Estimated by a model fitted to DFT

{"formula": "β-Si3N4", "sg": "P63/m", "case": "Ti on Si's site next to Ti on Si's site", "xc": "ML-estimated hybrid DFT (HSE06)", "remark": "shallow levels aren't counted", "(2−/−) double acceptor level below the conduction band [eV]": 1.59}
{"formula": "β-Ga2O3", "case": "Fe dopant on a Ga site neighboring interstitial vanadium", "xc": "ML-hybrid DFT (HSE06)", "remark": "shallow levels aren't counted", "(0/+) donor level below the conduction band [eV]": 0.61}
{"formula": "wurtzite ZnO", "case": "C(Zn)-In(Zn)", "xc": "ML-hybrid DFT (HSE06)", "remark": "shallow levels aren't counted", "(+/3+) transition level below the conduction band [eV]": 0.79}
{"formula": "HfO2", "sg": "Pca21", "case": "Ba on Hf's site next to Si on O's site", "xc": "surrogate hybrid DFT (HSE06)", "remark": "shallow levels aren't counted", "(0/2+) transition level below the conduction band [eV]": 2.83}
{"formula": "4H-SiC", "sg": "No. 186", "case": "Ca(Si)-Ga(Si)", "xc": "ML-predicted hybrid DFT (HSE06)", "remark": "shallow levels aren't counted", "(0/+) donor level below the conduction band [eV]": 3}
{"formula": "hafnon (HfSiO4)", "case": "Ga(Hf)-Y(Si)", "xc": "estimated hybrid DFT (HSE06)", "remark": "shallow levels aren't counted", "(−/0) acceptor level below the conduction band [eV]": 6.1}
{"formula": "wurtzite AlN", "case": "Cl(N)-Mg(Al)", "xc": "ML-predicted hybrid DFT (HSE06)", "remark": "shallow levels aren't counted", "(0/+) donor level below the conduction band [eV]": 0.34}
{"formula": "baddeleyite (ZrO2)", "case": "P(Zr)-Sr(Zr)", "xc": "ML-predicted hybrid DFT (HSE06)", "remark": "shallow levels aren't counted", "(3−/−) transition level below the conduction band [eV]": 0.64}
{"formula": "c-BN", "case": "N(B)-Nb(B)", "xc": "ML-predicted hybrid DFT (HSE06)", "remark": "shallow levels aren't counted", "(−/0) acceptor level below the conduction band [eV]": 1.26}
{"formula": "wurtzite GaN", "case": "Fe(Ga)-Zr(Ga)", "xc": "estimated hybrid DFT (HSE06)", "remark": "shallow levels aren't counted", "(0/+) donor level below the conduction band [eV]": 1.07}
{"formula": "theta-Al2O3", "sg": "No. 12", "case": "Li(Al)-Nb(Al)", "xc": "ML-predicted hybrid DFT (HSE06)", "remark": "shallow levels aren't counted", "(2−/−) double acceptor level below the conduction band [eV]": 1.13}